Estimates for ideal, clean interfaces

We ran estimated r2SCAN+rVV10 on P-6m2 NbN(10-10) on I4/mmm NbPd3(112) and found that its ideal work of separation is 2.44 J/m².

When cubic ZnAl₂S₄(100) on top of cubic YN(100) is calculated with estimated r2SCAN+rVV10, the ideal work of separation is 0.79 J/m².

When cubic PrMg₂(110) on top of hexagonal TaB₂(101̄1) is calculated with estimated r2SCAN+rVV10, the ideal work of separation is 2.73 J/m².

We ran estimated r2SCAN+rVV10 on tetragonal CuAl₂(211) on top of tetragonal Ni₃P(100) and found that its ideal work of separation is 3.53 J/m².

When hexagonal Ho(101̄1) on top of trigonal Ni₂In₃(011̄1) is calculated with estimated r2SCAN+rVV10, the ideal work of separation is 2.66 J/m².

We ran estimated r2SCAN+rVV10 on cubic BaZrO₃(110) on top of cubic BaSnO₃(100) and found that its ideal work of separation is 1.65 J/m².

We ran estimated r2SCAN+rVV10 on tetragonal CrO₂(100) on top of cubic VTc(100) and found that its ideal work of separation is 3.92 J/m².

When P21/c Pb2O3(100) on Fm-3m CaF2(110) is calculated with estimated r2SCAN+rVV10, the ideal work of separation is 1.05 J/m².

We ran estimated r2SCAN+rVV10 on orthorhombic RuB₂(100) on top of W(100) [Im3̄m] and found that its ideal work of separation is 5.1 J/m².

We ran estimated r2SCAN+rVV10 on orthorhombic SrCaSn(100) on top of orthorhombic ZnGeN₂(100) and found that its ideal work of separation is 1.83 J/m².

We ran estimated r2SCAN+rVV10 on rhombohedral KPrO₂(101̄4) on top of cubic ScNiBi(110) and found that its ideal work of separation is 0.75 J/m².

We ran estimated r2SCAN+rVV10 on tetragonal Gd₂BiO₂(101) on top of rhombohedral NaHoS₂(0001) (remark: this method failed a lab check: work of separation) and found that its ideal work of separation is 1.19 J/m².